Rough figures, taken from calculations and perturbed at random

monoclinic hafnia [#14], H interstitial defect next to S substituting for O | approximate hybrid DFT (HSE06) (remark: a level of S_O–H_i may be missing) | binding energy ((S_O-Hᵢ)′ from S_O× + Hᵢ′, energy cost of separating the pair) 0.25 eV
diamond (carbon), C interstitial next to a Ge substitutional | approximate hybrid DFT (HSE06) | binding energy (Fermi level in the middle of the gap, energy cost of separating the pair) 1.11 eV
cubic gallium(III) arsenide, O substituting for As next to Be substituting for Ga | approximate hybrid DFT (HSE06) (remark: the host may rearrange around Be_Ga–O_As(-2)) | trap level Et − Ev (0/−2) 1.65 eV
4H-silicon carbide, Sc substituting for Si next to Sc substituting for Si | approximate hybrid DFT (HSE06) | binding energy ((Sc_Si-Sc_Si)× from Sc_Si× + Sc_Si×, energy cost of separating the pair) 0.05 eV
hexagonal lanthana [#164], H interstitial defect next to a H interstitial defect | approximate hybrid DFT (HSE06) | binding energy ((Hᵢ-Hᵢ)× from Hᵢ′ + Hᵢ•, energy cost of separating the pair) 0.42 eV
monoclinic zirconium dioxide, La substituting for Zr next to Al substituting for Zr | approximate hybrid DFT (HSE06) (remark: the host may rearrange around Al_Zr–La_Zr(0); the host may rearrange around Al_Zr(+1); the host may rearrange around La_Zr(+2)) | binding energy (Fermi level at the host's own trapped hole's level, energy cost of separating the pair) 1.29 eV
alpha-quartz silicon dioxide [#154], missing Si atom next to P substituting for Si | approximate hybrid DFT (HSE06) (remark: P_Si–v_Si(+1) may not be converged) | binding energy ((P_Si-V_Si)• from P_Si• + V_Si×, energy cost of separating the pair) 1.24 eV
β-silicon nitride [#176], Br interstitial migration, 1- charge state | approximate DFT (r2SCAN) | energy barrier for migration along [0 0 1] 0.2 eV
θ-aluminum oxide [#12], C interstitial migration, 2- charge state | approximate DFT (r2SCAN) | energy barrier for migration along [0 1 0] 1.13 eV
h-BN [P63/mmc], C on N's site next to interstitial H | approximate hybrid DFT (HSE06) | binding energy (neutral defects, energy cost of separating the pair) 4.3 eV
monoclinic gallium(III) oxide, Cl substituting for O next to C substituting for O | approximate hybrid DFT (HSE06) | binding energy ((C_O-Cl_O)• from C_O× + Cl_O•, energy cost of separating the pair) -0.02 eV
hcp titanium [#194], diffusion of Ti-site Mg via Ti vacancies | approximate DFT (r2SCAN) | 2D migration barrier in the (0 0 1) plane 0.61 eV
wurtzite gallium(III) nitride, H interstitial defect next to F substituting for N | approximate hybrid DFT (HSE06) | binding energy (Fermi level in the middle of the gap, energy cost of separating the pair) -0.27 eV
2H-tungsten diselenide, Mo substituting for W next to Cl substituting for Se | approximate hybrid DFT (HSE06) | binding energy (Fermi level at the valence band maximum, energy cost of separating the pair) 0.35 eV
zinc-blende InP [F-43m], O on P's site next to a vacancy of In | approximate hybrid DFT (HSE06) (remark: O_P–v_In(+4) can rearrange into a lower defect; the host may rearrange around O_P–v_In(+4); O_P–v_In(+2) can rearrange into a lower defect; O_P–v_In can rearrange into a lower defect; the host may rearrange around O_P–v_In(+2); at or just beyond a band edge in HSE06) | trap level Et − Ev (+4/+2) 0.28 eV
rutile stannic oxide [#136], Zn substituting for Sn next to Ga substituting for Sn | approximate hybrid DFT (HSE06) | trap depth Ec − Et (−2/−3) 0.85 eV
CaF₂ (calcium fluoride) [#225], H interstitial defect next to Y substituting for Ca | approximate hybrid DFT (HSE06) (remark: the host may rearrange around Y_Ca–H_i(-1); the host may rearrange around Y_Ca–H_i(-2)) | trap level Et − Ev (−1/−2) 9.08 eV
zinc-blende gallium(III) phosphide [#216], Si interstitial migration, neutral charge state | approximate hybrid DFT (HSE06) | Em (3D) 1.19 eV
2H-WS2 [P63/mmc], vacancy of S next to interstitial H | approximate hybrid DFT (HSE06) | binding energy (neutral defects, energy cost of separating the pair) 2.51 eV
AlN [P63mc], Ga migration by the vacancy mechanism, wurtzite, on Al's site, paired with a vacancy of Al, charge -3 | approximate hybrid DFT (HSE06) | 2D migration barrier in the (0 0 1) plane 2.69 eV
HfZrO₄ (HZO) [#7], La substituting for Hf next to Al substituting for Zr, alloy in an ordered configuration | approximate hybrid DFT (HSE06) (remark: the host may rearrange around Al_Zr–La_Hf(+1); the host may rearrange around La_Hf(+1)) | binding energy ((Al_Zr-La_Hf)• from Al_Zr× + La_Hf•, energy cost of separating the pair) 1.44 eV
zinc-blende gallium antimonide [#216], Co interstitial migration, 1+ charge state, unpaired electrons: 2 | approximate DFT (r2SCAN) (remark: The search reached its limit of time before it had tried every likely hop, so a lower path is likelier than usual) | Em (3D) 0.85 eV
MgO (magnesia) [#225], H interstitial defect next to Li substituting for Mg | approximate hybrid DFT (HSE06) | binding energy (neutral defects, energy cost of separating the pair) 6.88 eV
rhombohedral lithium tantalate [#161], As interstitial migration, 3+ charge state | approximate DFT (r2SCAN) | Em (3D) 2.91 eV